crystal & space group & functional & remark & result \\
\hline
Rb3PS2 & R-3c & ML-r2SCAN+rVV10 & - & estimated Eg^dir (with SOC) 1.82 eV \\
Au2Al2H & R-3 & ML-r²SCAN & - & reflectance at a wavelength of 550 nm 51.6 % \\
Tl3CrSnS5 & C2/c & ML-r2SCAN+rVV10 shifted to the HSE06 gap & - & long-wavelength limit of the optical refractive index n∞ 3.14 \\
B8S8N7O39F15 & P1 & ML-r2SCAN + spin-orbit coupling & - & r²SCAN energy gap with spin-orbit interaction 2.71 eV \\
CaAgAuZn2 & Imm2 & ML-r²SCAN & - & σ_abs/V for a small spherical nanoparticle in water at λ = 400–700 nm 26.4 μm²/μm³ \\
ZrCu2Sn2 & P4/nmm & ML-r²SCAN & - & daylight transmittance of a 10 nm film 17.9 % \\
CaMnCoC2 & I-4m2 & ML-r²SCAN & probably metallic, and in good metals electrons carry most of the heat & κph,min 1.45 W/mK \\
Ca3ZnNi4(SO4)8 & C2/m & ML-r2SCAN+U shifted to the HSE06 gap & - & photon energy at which the direct absorption coefficient reaches 10 μm⁻¹ 6.64 eV \\